## ScMg$_{2}$Ag(001) surface (I4/mmm, no. 139)
ML-r²SCAN results
surface energy σ: 1.1 J/m^2

## ordered CrBr$_{0.5}$Cl$_{1.5}$(101) surface (Pm, no. 6)
ML-r2SCAN+U results
surface energy σ: 0.1 J/m^2

## Co$_{5}$Si$_{2}$(31$\bar{1}$) surface (C2/m, no. 12)
ML-r2SCAN+rVV10 results
surface energy σ: 2.3 J/m^2

## Sr$_{2}$Pb$_{3}$Ge$_{3}$O$_{11}$(10$\bar{1}$0) surface (P$\bar{6}$, no. 174)
ML-r²SCAN results
surface energy σ: 0.6 J/m^2

## YAgHfS$_{4}$(100) surface (Imma, no. 74)
ML-r2SCAN+rVV10 results
surface energy σ: 0.7 J/m^2

## SnSiS3 (C2/m), (001) surface
ML-r2SCAN+D4 results
surface energy σ: 0.1 J/m^2

## Cr5FeIr6 (Immm), (121) surface
ML-r²SCAN results
surface energy σ: 2.6 J/m^2

## Zr2Rh3MnHg2 (Cmmm), (001) surface
ML-r2SCAN+rVV10 results
surface energy σ: 1.4 J/m^2